Machine-learning estimates, not calculations

Within surrogate r²SCAN+rVV10, Ir (100)/ScB₁₂ (100) is found to have a work of separation of 5.54 J/m². Within surrogate r²SCAN+rVV10, P4/nmm ZrS(001) on P42/n Nb3Si(100) is found to have a work of separation of 2.26 J/m². LaMg (110)/Ca₃VN₃ (001) was studied in surrogate r²SCAN+rVV10 (remark: this method failed a lab check: work of separation), where its work of separation equals 1.57 J/m². Within surrogate r²SCAN+rVV10, B₆P (101̄1)/AlSb (110) is found to have a work of separation of 1.9 J/m². Within surrogate r²SCAN+rVV10, TaS₃ (101̄)/ScAlN₂ (010) [wurtzite (10-10)] (remark: this method failed a lab check: work of separation) is found to have a work of separation of 1.32 J/m². TiGa₃ (001)/PtSe₂ (0001) was studied in surrogate r²SCAN+rVV10, where its work of separation equals 1.44 J/m². Within surrogate r²SCAN+rVV10, Er (0001)/MnO (100) (remark: this method failed a lab check: work of separation) is found to have a work of separation of 2.21 J/m². Within surrogate r²SCAN+rVV10, P42/nmc Nb4O5(101) on P63/mmc Co(10-10) is found to have a work of separation of 2.51 J/m². Within surrogate r²SCAN+rVV10, Ti (0001)/Ni₃S₂ (011̄2) is found to have a work of separation of 4 J/m². Within surrogate r²SCAN+rVV10, CuAl (001)/AlO₂H (100) (remark: this method failed a lab check: work of separation) is found to have a work of separation of 0.67 J/m². Within surrogate r²SCAN+rVV10, R-3m RbLaSe2(10-14) on P-31m Li2ZrF6(10-10) is found to have a work of separation of 0.52 J/m². Within surrogate r²SCAN+rVV10, MnPt (001)/TiTc (100) is found to have a work of separation of 4.75 J/m².